Surrogate-model predictions

Q: What does surrogate r²SCAN+rVV10 give for Fd-3m LaRh2(100) on Fd-3m YIr2(110)?
A: The ideal work of separation (W_sep) is 3.6 J m⁻².

Task: estimate the surrogate r²SCAN+rVV10 result for ScAl3(111) [Pm-3m] on ScPd3(111) [Pm-3m].
Answer: ideal work of separation (W_sep) 3.7 J m⁻²

Q: What does surrogate r²SCAN+rVV10 give for Os(0001) on a GaN(10−10) substrate (remark: this method failed its lab check)?
A: The separation work is 2.4 J m⁻².

Task: estimate the surrogate r²SCAN+rVV10 result for GeTe(110) [Fm-3m] on Cs2TeCl6(110) [Fm-3m].
Answer: ideal work of separation (W_sep) 0.2 J m⁻²

Q: What does surrogate r²SCAN+rVV10 give for Y2BiO2(001) [I4/mmm] on BaTiO3(100) [P4mm] (remark: this method failed a lab check: work of separation)?
A: The ideal work of separation (W_sep) is 2.8 J m⁻².

Q: What does surrogate r²SCAN+rVV10 give for HfMo2(110) [Fd-3m] on WSi2(001) [I4/mmm]?
A: The ideal work of separation (W_sep) is 4.6 J m⁻².

Q: What does surrogate r²SCAN+rVV10 give for Pd(110) [Fm-3m] on TiB2(0001) [P6/mmm]?
A: The ideal work of separation (W_sep) is 5.8 J m⁻².

Task: estimate the surrogate r²SCAN+rVV10 result for Rh(111) on a TiB(101) substrate (remark: this method has passed no lab check, and failed one on pairs that react).
Answer: separation work 4.8 J m⁻²

Task: estimate the surrogate r²SCAN+rVV10 result for Co(0001) on a TaSi2(0001) substrate (remark: this method has passed no lab check, and failed one on pairs that react).
Answer: separation work 4.5 J m⁻²

Q: What does surrogate r²SCAN+rVV10 give for ZrSi(111) [Cmcm] on Nb(100) [Im-3m]?
A: The ideal work of separation (W_sep) is 3.5 J m⁻².

Task: estimate the surrogate r²SCAN+rVV10 result for SiO2(01-11) [P3221] on LiI(110) [Fm-3m].
Answer: ideal work of separation (W_sep) 0.6 J m⁻²

Task: estimate the surrogate r²SCAN+rVV10 result for Pt3Si(10-1) [C2/m] on TbMg(100) [Pm-3m].
Answer: ideal work of separation (W_sep) 4 J m⁻²

Q: What does surrogate r²SCAN+rVV10 give for Pt(111) on a NiSi2(111) substrate (remark: this method has passed no lab check, and failed one on pairs that react)?
A: The separation work is 4.1 J m⁻².

Task: estimate the surrogate r²SCAN+rVV10 result for I4/mcm Fe2B(211) on Pm-3m PrHg(110).
Answer: ideal work of separation (W_sep) 2.7 J m⁻²

Q: What does surrogate r²SCAN+rVV10 give for AgGaSe2(103) [I-42d] on ZnTe(110) [F-43m]?
A: The ideal work of separation (W_sep) is 0.4 J m⁻².

Q: What does surrogate r²SCAN+rVV10 give for Pnma ZrPtGe(101) on P63/mmc SrIn2P2(0001) (remark: this method failed a lab check: work of separation)?
A: The ideal work of separation (W_sep) is 2.1 J m⁻².